Formula & Space group & Theory & Remark & Result \\
\hline
cubic Pa$_3$Ir$_3$Sb$_4$ & I-43d & ML-r²SCAN & without LO-TO splitting & highest zone-center phonon frequency 189 cm⁻¹ \\
CrP2 on ZnO(0001) & - & ML-r²SCAN with HSE06 band edges & this method failed a lab check & electron barrier -0.13 eV \\